# ML estimates for real and hypothetical materials (not calculations)

According to ML-r2SCAN, Ca7NbGe2N9 (P21/m) has a bulk elastic modulus of 104 GPa. At the ML-r2SCAN level, KAlTi3O8 (I-4m2, no. 119) (remark: without LO-TO splitting) shows a maximum zone-center phonon frequency (no LO-TO splitting) of 868 1/cm.